Ti3P (space group I-4), Ti and P on each other's sites, charge: 0 | ML-r²SCAN | site-exchange energy for two neighboring atoms: 3.53 eV
C7 Ga16 N1 Nb3 Ta21 (space group No. 194), Ga–Ta antisite pair, charge: 0 | ML-r²SCAN | site-exchange energy for two neighboring atoms: 2.54 eV
ordered MnHg$_{0.5}$Cd$_{0.5}$ (space group No. 225), Mn–Cd antisite pair, charge: 0 | ML-r²SCAN | site-exchange energy for two neighboring atoms: 0.24 eV
Bi1 Zr1 (space group No. 194), Bi–Zr antisite pair, charge: 0 | ML-r²SCAN | site-exchange energy for two neighboring atoms: 4.28 eV
Fe1 Si1 Zr1 (space group No. 62), Fe–Si antisite pair, charge: 0 | ML-r²SCAN | site-exchange energy for two neighboring atoms: 2.61 eV
C2H4N12 (space group P21/c), C and H on each other's sites, charge: 0 | ML-r²SCAN | site-exchange energy for two neighboring atoms: 1.15 eV
Al1 Co3 Y2 (space group No. 166), Y–Co antisite pair, charge: 0 | ML-r²SCAN | site-exchange energy for two neighboring atoms: 2.15 eV
Al2 Ge4 Y3 (space group No. 12), Al–Ge antisite pair, charge: 0 | ML-r²SCAN | site-exchange energy for two neighboring atoms: 0.93 eV
Nb2VC (space group P63/mmc), V and Nb on each other's sites, charge: 0 | ML-r²SCAN | site-exchange energy for two neighboring atoms: 0.01 eV
SrBi3Fe3TiO12 (space group P1), Bi and Sr on each other's sites, charge: 0 | ML-r2SCAN+U | site-exchange energy for two neighboring atoms: 0.33 eV
ordered Ga$_{0.5}$In$_{0.5}$P (space group No. 160), In–Ga antisite pair, charge: 0 | ML-r²SCAN | site-exchange energy for two neighboring atoms: -0.19 eV
Ba2 Cu2 Hf1 Pb4 S10 Si1 (space group No. 1), Cu–Hf antisite pair, charge: 0 | ML-r²SCAN | site-exchange energy for two neighboring atoms: 1.27 eV
Mn1 Ni1 O12 V4 (space group No. 2), Ni–V antisite pair, charge: 0 | ML-r2SCAN+U | site-exchange energy for two neighboring atoms: 1.68 eV
Bi2 Ca1 Te4 (space group No. 166), Bi–Ca antisite pair, charge: 0 | ML-r2SCAN+rVV10 | site-exchange energy for two neighboring atoms: 0.34 eV
Al3 Co2 La3 Pt1 (space group No. 26), La–Co antisite pair, charge: 0 | ML-r²SCAN | site-exchange energy for two neighboring atoms: 2.41 eV
B2 Cr2 Si1 (space group No. 65), Si–B antisite pair, charge: 0 | ML-r²SCAN | site-exchange energy for two neighboring atoms: 2.39 eV
Ag3 Cr10 Ga1 S18 (space group No. 82), Ag–Ga antisite pair, charge: 0 | ML-r²SCAN | site-exchange energy for two neighboring atoms: 1.15 eV
As3 Ge1 (space group No. 166), As–Ge antisite pair, charge: 0 | ML-r²SCAN | site-exchange energy for two neighboring atoms: 0.47 eV
Al1 Pd1 Ru1 Sc1 (space group No. 216), Al–Ru antisite pair, charge: 0 | ML-r²SCAN | site-exchange energy for two neighboring atoms: 2.14 eV
As2 Ni2 Zr1 (space group No. 129), As–Ni antisite pair, charge: 0 | ML-r²SCAN | site-exchange energy for two neighboring atoms: 2.23 eV
In1 O4 Rb2 Sc1 (space group No. 164), Sc–Rb antisite pair, charge: 0 | ML-r²SCAN | site-exchange energy for two neighboring atoms: 4.02 eV
ZnIn3Cu2C6 (space group I-43m), Cu and In on each other's sites, charge: 0 | ML-r²SCAN | site-exchange energy for two neighboring atoms: 1.55 eV
Ba1 Co2 F2 Sb2 Sr1 (space group No. 2), Co–Sb antisite pair, charge: 0 | ML-r²SCAN | site-exchange energy for two neighboring atoms: 3.16 eV
Ag3 Hf3 Pd3 Rh7 Sn4 Zn2 (space group No. 166), Pd–Rh antisite pair, charge: 0 | ML-r²SCAN | site-exchange energy for two neighboring atoms: -0.13 eV